Surrogate-model predictions for known or invented materials (not first-principles results):

Au5Pd10Cu6C12 (P4/mmm) / ML-r2SCAN / energy of formation: 0.14 eV/atom